{"formula": "ReSc on amorphous Al2O3", "xc": "ML-DFT (r2SCAN)", "remark": "a learned potential made the glass; this method failed a lab check", "effective work function [eV]": 3.4}
{"formula": "Ni3Si on an amorphous ZrO2 substrate, with 2 O/nm² at the interface", "xc": "ML-DFT (r2SCAN)", "remark": "a learned potential made the glass; this method failed a lab check", "effective work function [eV]": 4.5}
{"formula": "Ru3Ca on an amorphous SiO2 substrate", "xc": "ML-DFT (r2SCAN)", "remark": "a learned potential made the glass; this method failed a lab check", "effective work function [eV]": 3.1}
{"formula": "InCa on amorphous Al2O3", "xc": "ML-DFT (r2SCAN)", "remark": "a learned potential made the glass; this method failed a lab check", "effective work function [eV]": 3.3}
{"formula": "Nb3Ti on an amorphous HfSiO4 substrate", "xc": "ML-DFT (r2SCAN)", "remark": "a learned potential made the glass; this method failed a lab check", "effective work function [eV]": 4.0}
{"formula": "AlCd on an amorphous SiO2 substrate", "xc": "ML-DFT (r2SCAN)", "remark": "a learned potential made the glass; this method failed a lab check", "effective work function [eV]": 3.9}
{"formula": "ZrN on an amorphous HfSiO4 substrate", "xc": "ML-DFT (r2SCAN)", "remark": "a learned potential made the glass; this method failed a lab check", "effective work function [eV]": 3.7}
{"formula": "largely disordered NbIr on an amorphous HfO2 substrate", "xc": "ML-DFT (r2SCAN)", "remark": "a learned potential made the glass; this method failed a lab check", "effective work function [eV]": 4.1}
{"formula": "Be3Hf on an amorphous SiO2 substrate", "xc": "ML-DFT (r2SCAN)", "remark": "a learned potential made the glass; this method failed a lab check", "effective work function [eV]": 3.8}
{"formula": "crystalline Nb3ScN4 on an amorphous ZrO2 substrate", "xc": "ML-DFT (r2SCAN)", "remark": "a learned potential made the glass; this method failed a lab check", "effective work function [eV]": 3.6}
{"formula": "CuNb on an amorphous HfO2 substrate", "xc": "ML-DFT (r2SCAN)", "remark": "a learned potential made the glass; this method failed a lab check", "effective work function [eV]": 3.9}
{"formula": "largely disordered AgAl on amorphous HfO2 with 7 O/nm² between them", "xc": "ML-DFT (r2SCAN)", "remark": "a learned potential made the glass; this method failed a lab check", "effective work function [eV]": 3.9}
{"formula": "crystalline PtW on an amorphous Al2O3 substrate", "xc": "ML-DFT (r2SCAN)", "remark": "a learned potential made the glass; this method failed a lab check", "effective work function [eV]": 4.9}
{"formula": "Fe3W on an amorphous ZrO2 substrate", "xc": "ML-DFT (r2SCAN)", "remark": "a learned potential made the glass; this method failed a lab check", "effective work function [eV]": 4.2}
{"formula": "Zr3Sc on an amorphous HfO2 substrate", "xc": "ML-DFT (r2SCAN)", "remark": "a learned potential made the glass; this method failed a lab check", "effective work function [eV]": 3.4}
{"formula": "largely disordered Ni3Hf on an amorphous SiO2 substrate", "xc": "ML-DFT (r2SCAN)", "remark": "a learned potential made the glass; this method failed a lab check", "effective work function [eV]": 3.9}
{"formula": "IrZn on an amorphous ZrO2 substrate", "xc": "ML-DFT (r2SCAN)", "remark": "a learned potential made the glass; this method failed a lab check", "effective work function [eV]": 4.1}
{"formula": "crystalline W3YC4 on an amorphous HfSiO4 substrate", "xc": "ML-DFT (r2SCAN)", "remark": "a learned potential made the glass; this method failed a lab check", "effective work function [eV]": 4.2}
{"formula": "crystalline V3ZrN4 on an amorphous HfO2 substrate", "xc": "ML-DFT (r2SCAN)", "remark": "a learned potential made the glass; this method failed a lab check", "effective work function [eV]": 3.8}
{"formula": "Rh3Hf on an amorphous Al2O3 substrate, with 4.5 O/nm² at the interface", "xc": "ML-DFT (r2SCAN)", "remark": "a learned potential made the glass; this method failed a lab check", "effective work function [eV]": 5.1}
{"formula": "Y3Zr on an amorphous HfO2 substrate", "xc": "ML-DFT (r2SCAN)", "remark": "a learned potential made the glass; this method failed a lab check", "effective work function [eV]": 3.3}
{"formula": "Bi3Ir on amorphous SiO2", "xc": "ML-DFT (r2SCAN)", "remark": "a learned potential made the glass; this method failed a lab check", "effective work function [eV]": 3.9}
{"formula": "Ni3Si on an amorphous SiO2 substrate", "xc": "ML-DFT (r2SCAN)", "remark": "a learned potential made the glass; this method failed a lab check", "effective work function [eV]": 4.4}
{"formula": "Sr3Ba on an amorphous SiO2 substrate", "xc": "ML-DFT (r2SCAN)", "remark": "a learned potential made the glass; this method failed a lab check", "effective work function [eV]": 2.9}